* monoclinic Ca3Al9Cu4Au2 in No. 8: ML-r2SCAN, from the Fermi surface mean plasma frequency 4.52 eV